LaOTeS$_2$ (space group P4/nmm) | ML-r2SCAN | vibrational free energy (298 K) -13 meV/atom
BaGe$_2$ (space group C2/c) | ML-r2SCAN | vibrational free energy (298 K) -57 meV/atom
Al$_3$Ni$_2$Ge$_2$As$_3$S$_{15}$ (space group Pmn2$_1$) | ML-r²SCAN+rVV10 | vibrational free energy (298 K) 4 meV/atom
RbGd$_2$CuSe$_4$ (space group Cmcm) | ML-r²SCAN+rVV10 | vibrational free energy (298 K) -47 meV/atom
Ca3AlAs3 (space group Cmce) | ML-r²SCAN+rVV10 | vibrational free energy (298 K) -20 meV/atom
Ba$_2$TiV$_5$O$_{14}$ (space group P3m1) | ML-r²SCAN+U | vibrational free energy (298 K) 40 meV/atom
CaPt (space group Pm-3m) | ML-r2SCAN | vibrational free energy (298 K) -56 meV/atom
BeAl$_2$TeS$_3$ (space group P1) | ML-r²SCAN+rVV10 | vibrational free energy (298 K) 19 meV/atom